Rough figures, taken from calculations and perturbed at random

At the approximate r2SCAN level, Ar_i carrying total charge 0 in wurtzite AlN (remark: r2SCAN's barrier changed by +0.46 eV from the smaller supercell to the larger, so it may not be converged in the cell's size) shows a migration barrier (within the (0 0 1) plane) of 1.06 eV. At the approximate r2SCAN level, the interstitial Zn atom carrying total charge 0 in SiC (4H) shows a rate-limiting migration barrier (within the (0 0 1) plane) of 0.49 eV. According to approximate r2SCAN, mobile interstitial Ta carrying total charge +5 in rutile TiO2 (remark: r2SCAN's barrier changed by -0.34 eV from the smaller supercell to the larger, so it may not be converged in the cell's size; In r2SCAN another form that isn't compact lies up to 0.2 eV below the one that the barrier counts from) has a migration barrier (within the (0 0 1) plane) of 1.59 eV.